{"formula": "SrSeO4", "sg": "P2/c", "xc": "ML-r2SCAN shifted to the HSE06 gap", "maximum theoretical PV efficiency for a 0.5-micrometer-thick absorber (direct absorption only) [%]": 0.0}
{"formula": "RhAuZnHf", "sg": "P3m1", "xc": "ML-r²SCAN", "interband part of Im ε(ω) at a photon energy of 1.25 eV": 20.6}
{"formula": "Bi4MgS7", "sg": "Cm", "xc": "ML-r2SCAN + SOC", "conduction-band spin-splitting coefficient α [eV Å]": 0.8889}
{"formula": "Cu14ZnGe", "sg": "Amm2", "xc": "ML-r²SCAN", "elastic stiffness constant C33 [GPa]": 234}
{"formula": "Ti4CoPd7Rh18", "sg": "R3", "xc": "ML-r²SCAN", "interband part of Im ε(ω) at a photon energy of 1 eV": 76}
{"formula": "Sn2InIr2AuAl2", "sg": "P-4m2", "xc": "ML-r²SCAN", "cohesive energy Ec including the spin-orbit interaction [eV atom⁻¹]": 4.35}
{"formula": "MgMnBe2Fe3Se7", "sg": "Cc", "xc": "ML-r²SCAN", "mean phonon frequency [1/cm]": 203}
{"formula": "V3OF5", "sg": "C2/m", "case": "at 300 K", "xc": "ML-r2SCAN+U", "50% thermal conductivity accumulation frequency [1/cm]": 85.6}
{"formula": "PtS5", "sg": "P2/m", "xc": "ML-r2SCAN+rVV10", "mean sound velocity vm [km/s]": 2.07}
{"formula": "Na2FeAlO4", "sg": "P-3m1", "xc": "ML-r2SCAN+U", "vibrational free energy F_vib at T = 600 K [meV atom⁻¹]": -29}
{"formula": "Ba3Nd16As6Se8O3", "sg": "Pmmm", "xc": "ML-r²SCAN", "reflectance at a wavelength of 450 nm [%]": 24.7}
{"formula": "C13H17NO4Si", "sg": "P21", "xc": "ML-r2SCAN+rVV10", "mass density [g/cm³]": 1.42}